In0.9375Al0.0625As0.875Sb0.125/InAs0.125P0.875 on GaSb(001) was studied in ML-HSE06 + SOC (remark: this method failed a lab check), where its conduction band offset (second layer relative to the first layer) equals 0.32 eV.

Within ML-r²SCAN+D4, Be5NiTe6 (P2_1) is found to have a predicted E_gap of 0.58 eV.

the InxGa1−xAs (x = 0.9375)/InxAl1−xAs (x = 0.3125) heterojunction on InAs(001) was studied in ML-HSE06 + SOC (remark: this method failed a lab check), where its conduction band offset (second layer relative to the first layer) equals 0.88 eV.

K4Bi3SbO12 (P4/m) was studied in ML-HSE06, where its formation energy from the elements equals -1.20 eV per atom.